Estimates, from a fitted model

For each compound: ML-estimated fundamental band gap [eV]; ML-estimated modulus of elasticity [GPa]; ML-estimated melting point T_m [K]
Sr5Cd2Cu2As6 is 0.95, 80, 1458
Mg0.33Zn0.67WO4 [P2/c] is 3.92, 153, 1501
K2CuSe2O6 is 2.77, 40.2, 861
Te0.87Se0.13 is 0.51, 41.3, 677
Mg3Tl2Te4 is 1.84, 32.4, 1106
Sr0.2Ca0.8Zn2P2 is 1.66, 115, 1592
Gd2CF2 [P-3m1] is 1.14, 130, 1906
CsBa0.4Mg0.6I3 is 4.51, 16.7, 829
CoGa2Te4 is 1.00, 51, 1058
Ag0.12Li0.88GaO2 is 3.78, 120, 1570
WNa3BrO4 is 4.80, 44.1, 1099
CuBiSb2Se6 is 0.70, 38.7, 838
Na1.2Li1.8AlH6 is 4.55, 60, 747
Ga1.2In0.8O3 is 3.63, 215, 2034
Ti0.95CdSn0.05O3 is 3.70, 177, 1671
Sm1.83Nd1.17BS3O3 is 2.55, 111, 1733
CuAl0.3Ga0.7Te2 is 1.46, 64, 1123
MnNiSr3S6 is 1.19, 68, 1472
InY3S6 is 2.25, 77, 1660
Sn0.1Te0.28Pb0.9Se0.72 is 0.13, 64, 1198
RbInGe2Se6 is 2.16, 31.3, 947
SnHgRb2S4 is 2.69, 27.7, 990
Zr2Rb2O9 is 4.44, 65, 1256
HfEu2Te2S2 is 0.93, 64, 1670